Estimates from a network trained on simulations.

[ML-r²SCAN] TiAl2 (P6/mmm), Al and Ti on each other's sites, charge: 0: site-exchange energy for two neighboring atoms = 1.95 eV
[ML-r²SCAN] Pd (Fm-3m), dilute Ca solute: solution energy relative to the elemental solute = -1.88 eV